compound; space group; theory; resistivity times mean free path [×10⁻¹⁶ Ω m²]
monoclinic AgIrBa5; C2/c; ML-r²SCAN; 64.2